Learned estimates of DFT results for real and hypothetical materials.

When GaAs1−xSbx (x = 0.125)/Si1−xGex (x = 0.84375) on Ge(001) is calculated with ML-HSE06 + spin-orbit coupling (remark: this method failed a lab check), the hole barrier from the first layer into the second is -0.25 eV.
We ran ML-r²SCAN+rVV10 on monoclinic Cu3Ge3TeV (P2/m) and found that its shear modulus is 41.8 GPa.